ML estimates (not simulated directly)

When Fm-3m SrSe(100) on P63/mmc InSe(0001) is calculated with ML-r2SCAN+rVV10 with HSE06 band edges, the valence band offset of SrSe with respect to InSe is 0.66 eV. We ran ML-r2SCAN with HSE06 band edges on the ZrGa/Ga2AsP(110) interface (remark: this method failed a lab check) and found that its electron injection barrier is 0.95 eV. When a film of crystalline Hf3WN4 on amorphous HfSiO4, with 7 interfacial O atoms per nm² is calculated with ML-DFT (r2SCAN) (remark: a learned potential made the glass; this method failed a lab check), the effective workfunction Φ_eff is 4.76 eV. When LiSrCl3 [R3c] is calculated with ML-hybrid DFT (HSE06), the high-frequency dielectric constant is 2.70. We ran ML-hybrid DFT (HSE06) on a H_N center in Li16H24C30Br5N5 [Cmmm, No. 65] (remark: further charges may be stable) and found that its donor level (+/0) above Ev is 0.50 eV. When FeCoNi2Rh3Zn3 [R3m, No. 160] is calculated with ML-DFT (r2SCAN), the formation energy from the elements is -0.24 eV per atom. We ran an ML model of the study of a defect (r2SCAN, against HSE06's band edges, with one trapped carrier's self-interaction removed) on Cu on Ge's site in GeN2 [Pa-3] (remark: further charges may be stable) and found that its E_form (mid-gap Fermi level, growth conditions favoring the defect) is 0.92 eV. When Li2TlSb [Fm-3m, No. 225] is calculated with ML-hybrid DFT (HSE06), the predicted band gap is 0.34 eV. When a V_Fe^{×} center in FeBe19SnC19N40 [P1, No. 1] (iron chemical potential at its upper limit) is calculated with ML-DFT (r2SCAN), the E_f is 1.64 eV. We ran ML-DFT (r2SCAN) on TiRhIr [P63/mmc] and found that its formation energy from the elements is -0.80 eV per atom. We ran ML-DFT-PBEsol on a V_Zn^{×} center in Ho2ZnIn3 [P3m1, No. 156] (zinc chemical potential at its upper limit) and found that its E_f is 1.17 eV. When Na6H5F(10-1) surface [C2/m, No. 12] is calculated with ML-DFT (r2SCAN), the surface energy σ is 0.32 J/m2.